Predictions of a model fitted to DFT for materials that may not exist (not first-principles results):

Crystal  Symmetry  Case  Theory  Remark  Result
MnY2Se4  Fd-3m, cubic  at 300 K  ML-r2SCAN  -  isotopically pure lattice thermal conductivity 5.0 W/(m K)
single-layer SnS2/Pd (111)  -  -  ML-r2SCAN+rVV10  -  unrelaxed separation energy per unit area 1.82 J/m2
Be3Al2C3  P63/mmc  -  ML-HSE06  -  estimated energy band gap 1.75 eV
LiTlMoO4  Cm, monoclinic  -  ML-PBEsol  -  bulk modulus K 27.8 GPa
junction between LaScO3 and PbHf0.75Ti0.25O3 on a (001) NaNbO3 substrate  -  -  an ML model of a dielectric-dependent hybrid + SOC  this method failed a lab check  VBM of the first layer relative to the second layer -0.89 eV
La3Al5TaO14  C2  -  ML-r2SCAN  without LO-TO splitting  highest Γ-point phonon frequency 853 cm⁻¹
a-Si0.67Zn0.25Al0.08Ox  -  -  ML-r2SCAN+rVV10  a learned potential made the glass  energy of formation ΔEf -2.71 eV per atom
MgS (100) (Fm-3m)/CdAs2O6 (10-12) (P-31m) heterointerface  -  -  ML-r2SCAN+rVV10 with HSE06 band edges  -  VBM of the film relative to the substrate 2.20 eV
CaMgB14  Imma, orthorhombic  -  ML-r2SCAN  without LO-TO splitting  highest Γ-point phonon frequency 1040 cm⁻¹
Pt5Ir2Mn2  F-43m, cubic  -  ML-r2SCAN  -  estimated energy band gap 0.00 eV
amorphous Ir–W–Pt alloy (69 at.% Ir, 28 at.% W and 3 at.% Pt)  -  -  ML-r2SCAN  a learned potential made the glass  gravimetric density 15.77 g/cc
PdInTaO6  P4_2nm, tetragonal  -  ML-r2SCAN  -  ΔEf -1.86 eV per atom
a-ZrGeHfOx (Zr:Ge:Hf = 40:40:20)  -  -  ML-r2SCAN+rVV10  a learned potential made the glass  energy of formation ΔEf -2.89 eV per atom
BaCu2Zn3  Cmcm  (010) surface  ML-RPBE  -  RPBE Ead(OH) -1.31 eV
MgFeCrO4  P4122  neutral O vacancy, O-rich  ML-r2SCANh  -  formation enthalpy 5.19 eV
BaCa2Y4Nb2O18  P2_1/m, monoclinic  -  ML-r2SCAN  -  hole effective mass mh* 4.2 m_0
ScGeS  P4/nmm, tetragonal  single Sc ↔ Ge site swap, charge: 0  ML-r2SCAN  -  formation energy of a close antisite pair 3.06 eV
V5Se4S4  P-1, triclinic  -  ML-r2SCAN  -  estimated energy band gap 0.00 eV
Nd2VPt8Rh5Au6  I-4m2, tetragonal  -  ML-r2SCAN  4f levels left out  estimated energy band gap 0.00 eV
a-P0.44La0.36Al0.2Ox  -  -  ML-r2SCAN+rVV10  a learned potential made the glass  gravimetric density 4.19 g/cc
Ca2CuIn  Cm, monoclinic  -  ML-r2SCAN  -  estimated energy band gap 0.00 eV
a-Si-Ca-O-N (cation ratio Si:Ca = 70:30, N/(N+O) = 0.28)  -  -  ML-HSE06  a learned potential made the glass  estimated Eg including tail states 4.47 eV
PdCu3 contact on InP (110)  -  -  ML-r2SCAN with HSE06 band edges  this method failed a lab check  n-type SBH 0.36 eV
Y3BiThSe4Te  Pm, monoclinic  -  ML-HSE06  -  ΔEf -1.81 eV per atom